Machine-learning estimates, not calculations

W-terminated W<sub>2</sub>B (001) covered by Sc (0001) by ML-r2SCAN+rVV10 (remark: this method has passed no lab check, and failed one on pairs that react) -> reversible work per unit area to separate the interface into two free surfaces 4.5 J m⁻²
TmMg (110)/TmTl (110) stack by ML-r2SCAN+rVV10 -> work per unit area to separate the interface into two free surfaces 2.3 J m⁻²
TaSi<sub>2</sub> (0001) covered by Sb (0001) by ML-r2SCAN+rVV10 (remark: this method has passed no lab check, and failed one on pairs that react) -> reversible work per unit area to separate the interface into two free surfaces 1.2 J m⁻²
corundum-structured In<sub>2</sub>O<sub>3</sub> (11−20) covered by CuAu (101) by ML-r2SCAN+rVV10 (remark: this method failed a lab check: a work of adhesion's change between two substrates) -> reversible work per unit area to separate the interface into two free surfaces 1.2 J m⁻²
PtSe<sub>2</sub> (0001)/hexagonal ZnS (0001)B stack by ML-r2SCAN+rVV10 (remark: this method failed a lab check: work of separation) -> work per unit area to separate the interface into two free surfaces 0.3 J m⁻²
P4/mmm TaRu(110) on I-42d AgAlS2(110) by ML-r2SCAN+rVV10 (remark: this method failed a lab check: work of separation) -> work per unit area to separate the interface into two free surfaces 2.1 J m⁻²
AlF<sub>3</sub> (01-12)/MgWO<sub>4</sub> (010) stack by ML-r2SCAN+rVV10 -> work per unit area to separate the interface into two free surfaces 0.8 J m⁻²
Li(110) on ScN(001) (rock salt structure) by ML-r2SCAN+rVV10 (remark: this method failed its lab check) -> reversible work per unit area to separate the interface into two free surfaces 1.1 J m⁻²